Approximate values: calculated results with some random noise added.

The approximate HSE06 data give the energy of the highest saddle point for an impurity jump for v_Hf-mediated Si_Hf diffusion in monoclinic HfO₂ (P2₁/c, No. 14, 4- charge state) as about 4.01 eV.
The short answer is that the approximate r2SCAN energy of the highest saddle point for an impurity jump for v_Pt-mediated Pd_Pt diffusion in fcc Pt (Fm-3m, No. 225) is about 0.6 eV.
For v_Te-mediated As_Te diffusion in zinc-blende CdTe (F-43m, No. 216, 1+ charge state), the energy of the highest saddle point for an impurity jump at the approximate HSE06 level of theory is 2.3 eV.
If approximate HSE06 is used for v_Ge-mediated Ga_Ge diffusion in diamond-cubic Ge (Fd-3m, No. 227, 2- charge state, unpaired electrons: 1) (remark: The final single points moved r2SCAN's barrier by -0.14 eV, so it depends on the k-points, or on which electronic state a run finds; At the lowest form or the saddle a carrier is only weakly bound, and spreads over much of the supercell; The program warned of excitonic_instability at the lowest form or on the highest hop, so an electronic state may not be the lowest), the resulting energy of the highest saddle point for an impurity jump is about 0.41 eV.
For v_Al-mediated Ga_Al diffusion in θ-Al₂O₃ (C2/m, No. 12, 3- charge state), the approximate r2SCAN energy of the highest saddle point for an impurity jump is about 2.07 eV.
The short answer is that the approximate r2SCAN energy of the highest saddle point for an impurity jump for v_Rh-mediated Mg_Rh diffusion in fcc Rh (Fm-3m, No. 225) is about 0.92 eV.
The approximate r2SCAN data give the energy of the highest saddle point for an impurity jump for v_Cu-mediated Mg_Cu diffusion in fcc Cu (Fm-3m, No. 225) as about 0.20 eV.
The table lists the approximate r2SCAN energy of the highest saddle point for an impurity jump for v_Zr-mediated La_Zr diffusion in monoclinic ZrO₂ (P2₁/c, No. 14, 5- charge state) as about 2.9 eV.
Method: approximate HSE06; property: energy of the highest saddle point for an impurity jump; structure: P migration by the vacancy mechanism in Ge (Fd-3m, diamond-cubic, on Ge's site, paired with a vacancy of Ge, charge -1) (remark: At the lowest form or the saddle a carrier is only weakly bound, and spreads over much of the supercell); value: 0.32 eV.
Estimated energy of the highest saddle point for an impurity jump for v_B-mediated Si_B diffusion in zinc-blende BAs (F-43m, No. 216, 2- charge state) (approximate r2SCAN): 1.96 eV.
Note that the approximate r2SCAN energy of the highest saddle point for an impurity jump for v_Ga-mediated Be_Ga diffusion in zinc-blende GaSb (F-43m, No. 216, 4- charge state) (remark: The guest and the vacancy have formal charges of one sign, so they may repel, and be kept together only by the definition) is 2.19 eV.
